Machine-learning estimates, not calculations

surrogate r2SCAN+rVV10 gives PtCoO2(0001) (R-3m)/AuBr(001) (P4_2/ncm) (remark: this method failed a lab check: work of separation) an interfacial work of separation of 1.2 J m-2.
surrogate r2SCAN+rVV10 gives PtGe2(110) (Pnnm)/Ti3Ge(110) (I-4) an interfacial work of separation of 2.6 J m-2.